Surrogate-model predictions

ThNiSn (110) [F4̄3m]/Ag₂SO₄ (011) [Fddd] interface / ML-r²SCAN+rVV10 / work of separation 1.94 J/m2